# ML estimates (not first-principles results)

We ran ML-DFT-r2SCAN on Al1 Zn8 (space group I4/mmm) and found that its Fermi-level DOS including spin-orbit effects is 0.29 per eV per atom.
We ran ML-DFT-r2SCAN on In5MgBi (space group P4/mmm) and found that its Fermi-level DOS including spin-orbit effects is 0.43 per eV per atom.
When Al1 Ga14 Mg1 (space group Amm2) is calculated with ML-DFT-r2SCAN, the Fermi-level DOS including spin-orbit effects is 0.36 per eV per atom.
We ran ML-r2SCAN+rVV10 on Bi2 Sc1 Sr1 (space group C2/c) and found that its Fermi-level DOS including spin-orbit effects is 0.37 per eV per atom.
When Bi6 Dy15 In5 Si6 (space group R3m) is calculated with ML-DFT-r2SCAN, the Fermi-level DOS including spin-orbit effects is 0.35 per eV per atom.
We ran ML-DFT-r2SCAN on Bi1 Ir3 La2 Rh4 (space group P-4m2) and found that its Fermi-level DOS including spin-orbit effects is 0.7 per eV per atom.
We ran ML-DFT-r2SCAN on Al3 Ni4 Ti2 (space group P-1) and found that its Fermi-level DOS including spin-orbit effects is 0.59 per eV per atom.
We ran ML-r2SCAN+rVV10 on S10 Ta1 W4 (space group R3m) and found that its Fermi-level DOS including spin-orbit effects is 0.24 per eV per atom.